crystal  symmetry  theory  shear modulus [GPa]
triclinic S10H7F2N3Si  P-1  ML-r²SCAN+rVV10  6.3